# Output of a DFT surrogate for real and hypothetical materials (not simulated directly)

Calculations on MnDyO4 [I4_1/amd] with ML-r2SCAN+U yield a formation energy per atom of -2.61 eV per atom.